Estimated by a model fitted to DFT

ML-estimated r2SCAN run on Ru, vacancy-assisted S on Ru sites (with V_Ru), hcp finished: migration barrier = 1.8 eV
ML-estimated HSE06 run on monoclinic ZrO2, nearest-neighbour configuration of an interstitial H atom and Li occupying one Zr site finished: binding energy associated with Li_Zr(0) + H_i(+1) → Li_Zr–H_i(+1) = 0.74 eV
ML-estimated r2SCAN run on silicon, -2 state of Cd_Si with a neighbouring V_Si finished: diffusion barrier = 2 eV
ML-r2SCAN run on HfO2, Pd_int in charge state 0, polar orthorhombic finished: activation energy for migration = 1.41 eV
ML-predicted HSE06 run on SiC (F-43m), N_C + V_C complex [-2], 3C finished: long-range migration barrier = 3.85 eV
ML-HSE06 run on β-Ga2O3, single Si atom replacing Ga in the first coordination shell of interstitial Be finished: complex binding energy, Si_Ga(+1) + Be_i(+2) → Si_Ga–Be_i(+3) = -0.59 eV
estimated HSE06 run on alpha-Al2O3, Cr interstitial beside substitutional Sc on the Al sublattice finished: reaction energy gain for Sc_Al(0) + Cr_i(-1) → Sc_Al–Cr_i(-1) = 1.04 eV
estimated HSE06 run on A-La2O3, extra Cr atom between lattice sites directly beside substitutional N on the O site finished: equilibrium binding energy at mid-gap = 1.18 eV
surrogate HSE06 run on wurtzite AlN (P63mc), one N atom in an interstitial position in the first coordination shell of La on the Al sublattice finished: binding energy (positive if they attract) (La_Al(0) + N_i(+1) → La_Al–N_i(+1)) = 0.23 eV
estimated HSE06 run on cubic diamond (C), B substituting for C and Ga substituting for C side by side finished: charge-conserving binding energy for B_C(-1) + Ga_C(-1) → B_C–Ga_C(-2) = -2.74 eV
ML-estimated HSE06 run on quartz-type GeO2, interstitial hydrogen beside a Be_Ge substitution finished: binding energy with pair and constituents neutral = 4.69 eV
ML-predicted HSE06 run on YF3 (Pnma), interstitial Pd, q = 0, orthorhombic finished: activation energy for migration = 0.76 eV
ML-HSE06 run on zinc-blende GaAs, Cu on Ga's site next to Y on Ga's site finished: association energy for Cu_Ga(-2) + Y_Ga(0) → Cu_Ga–Y_Ga(-2) = 0.08 eV
ML-estimated r2SCAN run on MgO (Fm-3m), migration of interstitial Sc, rock-salt, charge +3 finished: diffusion barrier = 2.4 eV
estimated HSE06 run on alpha-quartz SiO2 (P3221), Fe on Si's site next to interstitial Cr (remark: shallow levels aren't counted) finished: 0/-1 thermodynamic level (from VBM) = 6.03 eV
estimated r2SCAN run on ZnTe, +1 state of In_i, zinc-blende finished: hopping barrier for long-range diffusion = 1.12 eV
ML-HSE06 run on hafnon, HfSiO4, extra, interstitial H atom beside a Cl_i interstitial finished: binding energy (positive if they attract) (Fermi level at the conduction band's bottom) = -0.07 eV
ML-HSE06 run on bixbyite In2O3 (Ia-3), Ca on In's site next to Ti on In's site finished: binding energy (positive if they attract) (Fermi level at mid-gap) = 0.57 eV
ML-estimated HSE06 run on zircon, ZrSiO4, complex of Ag on the Si site and Ni substituting for Zr finished: binding energy of the neutral pair = 1.3 eV
ML-predicted HSE06 run on ZB InP, Ti occupying one In site next to Sn substituting for In (remark: shallow levels aren't counted) finished: position of the +2/+1 level above the VBM = 0.77 eV
estimated HSE06 run on zinc-blende CdTe, P_Te-F_i pair finished: binding energy evaluated at the valence band's top = 0.62 eV
estimated HSE06 run on zinc-blende BAs, substitutional iron on the boron sublattice next to a vacant arsenic site (remark: shallow levels aren't counted) finished: transition level above valence band (+1/0) = 0.26 eV
estimated HSE06 run on orthorhombic Si2N2O, Na on Si's site next to P on N's site finished: energy gain upon Na_Si(-2) + P_N(0) → Na_Si–P_N(-2) = 1.5 eV
estimated HSE06 run on zinc-blende AlAs, N_As-Te_As complex (remark: shallow levels aren't counted) finished: transition level above valence band (+1/-1) = 2.09 eV